Surrogate-model predictions

At the surrogate r²SCAN+rVV10 level, a NbPd3 (101) (I4/mmm)/DyCl3 (010) (Cmcm) stack (remark: this method failed a lab check: work of separation) shows a work of separation of 1.18 J/m².

At the surrogate r²SCAN+rVV10 level, a RbErO2 (0001) (R-3m)/CaO (100) (Fm-3m) stack shows a work of separation of 0.17 J/m².

At the surrogate r²SCAN+rVV10 level, an Au (100) (Fm-3m)/Rb2PtCl6 (111) (Fm-3m) stack (remark: this method failed a lab check: work of separation) shows a work of separation of 0.47 J/m².

At the surrogate r²SCAN+rVV10 level, an YGa2 (10-11) (P6/mmm)/WSi2 (101) (I4/mmm) stack shows a work of separation of 2.32 J/m².

According to surrogate r²SCAN+rVV10, I-42m NiSi3P4(102) on P2/c Lu2WO6(001) has a work of separation of 1.78 J/m².

At the surrogate r²SCAN+rVV10 level, P42/mnm V8N(100) on R-3m SnSb2Te4(0001) (remark: this method failed a lab check: work of separation) shows a work of separation of 2.47 J/m².

According to surrogate r²SCAN+rVV10, a Sr3As4 (110) (Fdd2)/RbF (100) (Fm-3m) stack has a work of separation of 0.43 J/m².

At the surrogate r²SCAN+rVV10 level, a HoRh (100) (Pm-3m)/YCo5 (0001) (P6/mmm) stack shows a work of separation of 4.26 J/m².

According to surrogate r²SCAN+rVV10, P213 RhSi(111) on F-43m BAs(111)A (remark: this method failed a lab check: work of separation) has a work of separation of 3.43 J/m².

According to surrogate r²SCAN+rVV10, a ScTe (10-10) (P6_3/mmc)/Zr2Si (101) (I4/mcm) stack has a work of separation of 1.17 J/m².

At the surrogate r²SCAN+rVV10 level, a Pd5B2 (100) (C2/c)/AgScO2 (0001) (R-3m) stack (remark: this method failed a lab check: work of separation) shows a work of separation of 2.43 J/m².

At the surrogate r²SCAN+rVV10 level, a WTe2 (001) (Pmn2_1)/CsN3 (110) (I4/mcm) stack (remark: this method failed a lab check: work of separation) shows a work of separation of 0.12 J/m².

At the surrogate r²SCAN+rVV10 level, Fm-3m VH2(110) on P63/mmc Hf(0001) shows a work of separation of 3.55 J/m².

According to surrogate r²SCAN+rVV10, a GaPO4 (10-12) (P3_121)/FeP2 (010) (Pnnm) stack has a work of separation of 1.32 J/m².

At the surrogate r²SCAN+rVV10 level, P-62m Pd2Ge(10-10) on Fm-3m SrS(100) (remark: this method failed a lab check: work of separation) shows a work of separation of 0.99 J/m².

At the surrogate r²SCAN+rVV10 level, the Ca (001)–C (111) (diamond structure) interface (remark: this method failed its lab check) shows a work of separation of 1.53 J/m².

According to surrogate r²SCAN+rVV10, P63/mmc Tc(10-11) on Pm-3m VIr3(111) has a work of separation of 5.54 J/m².

At the surrogate r²SCAN+rVV10 level, an YbPd (110) (Pm-3m)/Pt (111) (Fm-3m) stack shows a work of separation of 3.55 J/m².

At the surrogate r²SCAN+rVV10 level, a PdCu3 (111) (Pm-3m)/AlSb (100) (F-43m) stack (remark: this method failed a lab check: work of separation) shows a work of separation of 1.96 J/m².

According to surrogate r²SCAN+rVV10, an Ag2F (01-11) (P-3m1)/Ag (100) (Fm-3m) stack has a work of separation of 1.73 J/m².

At the surrogate r²SCAN+rVV10 level, a Ni3Sn4 (20-1) (C2/m)/LaNbO4 (22-1) (C2/c) stack (remark: this method failed a lab check: work of separation) shows a work of separation of 0.77 J/m².

According to surrogate r²SCAN+rVV10, a Ti8Se3 (001) (C2/m)/Hf (10-10) (P6_3/mmc) stack has a work of separation of 3.25 J/m².

At the surrogate r²SCAN+rVV10 level, a Co2FeAl (110) (Fm-3m)/KI (110) (Fm-3m) stack (remark: this method failed a lab check: work of separation) shows a work of separation of 0.58 J/m².

According to surrogate r²SCAN+rVV10, R-3m Bi(0001) on Cmcm HfTe5(010) has a work of separation of 0.31 J/m².

According to surrogate r²SCAN+rVV10, a TaAs2 (20-1) (C2/m)/CoPt (001) (P4/mmm) stack has a work of separation of 3.32 J/m².

At the surrogate r²SCAN+rVV10 level, a TiH2 (101) (I4/mmm)/Nb (111) (Im-3m) stack shows a work of separation of 2.82 J/m².

At the surrogate r²SCAN+rVV10 level, the Re (0001)–Mo2N (100) (anti-anatase type) interface (remark: this method has passed no lab check, and failed one on pairs that react) shows a work of separation of 4.09 J/m².

At the surrogate r²SCAN+rVV10 level, a TaN (11-20) (P-6m2)/ScNi2 (111) (Fd-3m) stack shows a work of separation of 3.95 J/m².

At the surrogate r²SCAN+rVV10 level, Pm-3m SrMg(110) on P4/mbm Hf3Ge2(110) shows a work of separation of 2.38 J/m².

According to surrogate r²SCAN+rVV10, a V5Si3 (101) (I4/mcm)/Pt3Si (110) (C2/m) stack has a work of separation of 4.07 J/m².

At the surrogate r²SCAN+rVV10 level, I4/mmm Mn3Ga(001) on Pm-3m AuZn(111) shows a work of separation of 2.84 J/m².

At the surrogate r²SCAN+rVV10 level, a W2C (101) (Pbcn)/TiTe2 (0001) (P-3m1) stack shows a work of separation of 1.7 J/m².